LaGa0.75Sc0.25O3/NaTaO3 on LaGaO3(001) was studied in an ML model of a dielectric-dependent hybrid with spin–orbit coupling (remark: this method failed a lab check), where its valence band offset (first layer relative to the second layer) equals 0.25 eV. Within an ML model of a dielectric-dependent hybrid with spin–orbit coupling, β-Al0.5In0.5GaO3/β-In0.5Ga1.5O3 on β-Al0.5In0.25Ga1.25O3(001) (remark: this method failed a lab check) is found to have a valence band offset (first layer relative to the second layer) of 0.10 eV.